Estimates, from a fitted model

Columns: ML-estimated formation enthalpy [eV atom⁻¹]; ML-estimated melting temperature T_m [kelvins]; ML-estimated compression modulus [gigapascals]
Nd0.2Pr0.8O5.87, -1.26 754 35.2
NdRh0.4Co0.6O2.985, -2.50 1708 160
GaH4Rb, -0.23 467 10.1
Sm2Fe2Al, -0.19 1187 70
Al2TeSe2, -0.95 1399 28.4
AgSe, -0.10 867 40.8
Sm0.85K0.15CoO2.982, -2.48 1803 174
CdSiI6 (space group R-3), -0.51 553 14.8
KHg3Br7, -0.84 554 14.8
Eu(OH)2, -2.02 1031 42.2
Lu4Hf3O12, -3.88 2721 172
Ni2MnP, -0.52 1323 164
Co3P, -0.40 1380 196
Bi4CO4, -0.91 908 49.1
CsBrF2, -1.86 503 14.5
Zn2Y3Nb3O14, -3.12 1815 145